Estimated by a model fitted to DFT

{"formula": "3C-SiC", "sg": "F-43m, cubic", "case": "migration of the H_C–V_C pair, q = +1", "xc": "ML-estimated hybrid DFT (HSE06)", "migration barrier [eV]": 2.72}